ML-r²SCAN gives K₃Rb₃FeReO₇ (space group Pm, No. 6) a gap slope with pressure of 17 meV/GPa.

ML-r²SCAN gives Sr2AuIn3 (space group Cm) a cohesive energy with spin-orbit coupling of 2.99 eV/atom.

ML-r²SCAN gives the Sm-Cu-Zn compound SmCuZn (space group P-62m, No. 189) (remark: probably metallic, and in good metals electrons carry most of the heat) a minimum lattice thermal conductivity of 0.576 W/(m K).

ML-r²SCAN predicts that the magnesium calcium chromium nitride Mg₂CaCrN₄ (space group Pmmn, No. 59) has a hole mass (along c) of 3.3 m_e.

ML-r²SCAN+rVV10 gives Fe3AsSb2 (space group I4/mmm) a universal anisotropy index of 1.35.

ML-r²SCAN predicts that Ca3Mo2O8(OH)2 (space group P21/c) has a distance to the next valence band of its spin of 0.001 eV.

ML-r²SCAN gives VPbAuC2 (space group R-3m) a resistivity times mean free path along worst axis of 47.8 ×10⁻¹⁶ Ω m².

ML-r²SCAN gives the (10-2) K₂LiLa(BO₃)₂ surface (space group P2₁/c, No. 14) a predicted gap at face of 3.44 eV.

ML-r²SCAN gives the Y-Rh-Zr compound Y₃RhZr₃ (space group P6₃/m, No. 176) a wavelength (dip in reflectance) of 523 nm.

ML-GGA-PBEsol predicts that Ba6Ac12Ga3Ge17 (space group P-43m) has a density of 7.26 g/cm³.

ML-r²SCAN, against HSE06's band edges gives H in an interstitial position in lanthanum bismuth oxide LaBiO₃ (space group R3c, No. 161) a defect's deepest level, from the nearer band edge of 1.42 eV.

ML-r²SCAN predicts that the praseodymium chromium silicide PrCr₄Si₄ (space group Pbam, No. 55) has a states at Fermi level with spin-orbit coupling of 0.347 per eV per atom.

ML-r²SCAN gives BaRh₂AsBi (space group I4mm, No. 107) a reflectance (633 nm) of 45.8 %.

ML-r²SCAN+rVV10 shifted to the HSE06 gap predicts that the rubidium sodium ruthenium bromide Rb₂NaRuBr₆ (space group C2/m, No. 12) has a Abbe number of 12.4.

ML-r²SCAN+U shifted to the HSE06 gap gives the vanadium molybdenum fluoride VMoF₆ (space group P-1, No. 2) an onset of direct absorption at 1 per μm of 2.56 eV.

ML-HSE gives the lanthanum manganese cobalt oxide La₄Mn₅Co₄O₂₂ (space group C2/m, No. 12) a predicted least direct gap of 2.51 eV.

ML-r²SCAN+rVV10 shifted to the HSE06 gap predicts that the strontium thorium mercury phosphide SrThHg₂P₆ (space group P-1, No. 2) has a direct absorption at 589 nm of 14.3 per μm.

ML-r²SCAN predicts that V4Pd5Au (space group P4/mmm) has a resistivity times mean free path along worst axis of 22.4 ×10⁻¹⁶ Ω m².

ML-r²SCAN predicts that the zirconium osmium telluride ZrOsTe₂ (space group Pmna, No. 53) has a volume of 26.4 Å³ per atom.

ML-r²SCAN predicts that the lanthanum cobalt ruthenium germanide LaCoRuGe₂ (space group I-4m2, No. 119) has an interband ε2 (3 eV) of 11.5.

ML-r²SCAN predicts that the Ba-Au-Mg compound Ba₃Au₂Mg₇ (space group I4/mmm, No. 139) has a states at the Fermi level of 0.633 per eV per atom.

ML-r²SCAN gives Zn5Pt4Cu (space group P4/mmm) a states at Fermi level of 0.224 per eV per atom.

ML-r²SCAN gives Ca3Pt2Sn4 (space group C2/m) a wavelength (dip in reflectance) of 565 nm.

ML-r²SCAN predicts that CaFeGe2 (space group Immm) has a reflectance (633 nm) of 49.2 %.